Surrogate-model predictions for real and hypothetical materials.

| crystal | symmetry | functional | remark | predicted band gap [eV] |
|---|---|---|---|---|
| Fr₂LiCoF₆ | No. 12 | ML-HSE06 hybrid DFT | - | 4.0 |
| La5As3Se | Cmcm | ML-HSE06 hybrid DFT | - | 0.0 |
| Zr₉H₁₁AuMo₂O₁₀ | No. 63 | ML-HSE06 hybrid DFT | - | 0.1 |
| EuSnF6 | Fm-3m | ML-HSE06 hybrid DFT | - | 0.8 |
| ordered CdSnSb₁.₅As₀.₅ | No. 5 | ML-GW (G0W0@HSE06) | - | 0.2 |
| MnSb₄SeS₆ | No. 12 | ML-evGW0 | - | 1.1 |
| Sc₂CrIrO₈ | No. 65 | ML-HSE06 hybrid DFT | - | 0.6 |
| HoSeBr | No. 156 | ML-HSE06 hybrid DFT | 4f levels left out | 3.2 |
| Y₂Ge₃O₉ | No. 2 | ML-HSE06 hybrid DFT | - | 5.1 |
| Ba₅Bi₃F₁₁ | No. 38 | ML-HSE06 hybrid DFT | - | 0.3 |
| Cs2BaCd2H8 | R-3m | ML-HSE06 hybrid DFT | - | 4.2 |
| MgBeGe2P4 | I-4 | an ML model of an optimally tuned hybrid with spin-orbit coupling | - | 1.9 |
| FrAl₂F₇ | No. 148 | ML-HSE06 hybrid DFT | - | 9.4 |
| LiBaErTe3 | Cmcm | ML-HSE06 hybrid DFT | 4f levels left out | 1.6 |
| YMnInO₅ | No. 12 | ML-HSE06 hybrid DFT | - | 3.3 |
| ordered ZnSn₀.₅Ge₁.₅Se₃ | No. 12 | ML-HSE06 hybrid DFT | - | 0.5 |
| Bi₂Te₃ (bismuth telluride) | No. 166 | ML-HSE06 with spin-orbit coupling | - | 0.3 |
| Cs₁₅Al(BF₄)Br₁₅ | No. 9 | ML-HSE06 hybrid DFT | - | 4.0 |
| Lu₂SO₆ | No. 142 | ML-HSE06 hybrid DFT | - | 6.9 |
| CuAl₃O₆ | No. 10 | ML-HSE06 hybrid DFT | - | 2.3 |
| Ag(O₂)₂F | No. 12 | ML-HSE06 hybrid DFT | - | 2.2 |
| Ga₂₀As₁₅P₃N₂ | No. 146 | ML-HSE06 hybrid DFT | - | 0.8 |
| Sr₃(AlH₄)₃(AlS₃) | No. 36 | ML-HSE06 hybrid DFT | - | 4.2 |
| KZn(SeO₄)Cl | No. 14 | ML-HSE06 hybrid DFT | - | 5.5 |